Estimates, from a fitted model

# ML-estimated enthalpy of formation ΔH_f [eV/atom]; ML-estimated volume per atom V₀ [Å³]; ML-estimated thermal conductivity k [W/(m K)]; ML-estimated bulk modulus [GPa]; ML-estimated maximum zone-centre phonon frequency [cm⁻¹]
NI3, 0.35 36.8 1.1 8.4 793
Sr7Ga4H2Br2O19, -2.25 14.24 1.4 79 1395
Y2.7416La0.2384O4, -3.86 15.25 4.8 142 601
phosphorus trifluoride, -2.43 17.53 1.7 5.1 908
Mg2V, 0.09 18.93 14 65 309
HfAl2.23Zn0.77, -0.43 16.88 39 111 340
ZnF0.1Cl1.9, -1.47 25.1 1.5 17.3 389
germylene, 0.15 14.25 7.9 10.3 2255
Mg4P6O19, -2.79 11.26 5.2 90 1231
Li3Sb5O14, -1.81 10.94 7.7 133 843
Cs2LiHoZnCl8, -2.25 28.0 0.49 21.4 345
Ca6Zn3Ge6B2O24, -2.55 12.69 1.8 97 1071
CuGe, 0.00 15.12 53 102 251
Rh2Zn11, -0.28 14.44 30 112 261
SrWF6, -3.19 14.86 1.7 45.5 652
BaN, -0.64 25.2 1.8 32.2 1009
Ag2Ta9S11, -0.99 17.72 5.2 119 416
Br17Ga3Si2, -1.02 33.8 0.71 9.9 486
VGeN2, -0.56 10.43 19 192 727
Ag3Se2Cu, -0.17 19.47 0.28 62 215
CeCo4Si12, -0.44 13.97 10 143 469
Rb2SnI4.72Cl1.28, -1.16 40.0 0.42 11.1 220
sodium tribromide, -0.96 30.8 0.60 10.9 241
orthorhombic BaGaH5 [Pbcm, orthorhombic], -0.32 13.51 2.1 23.6 1841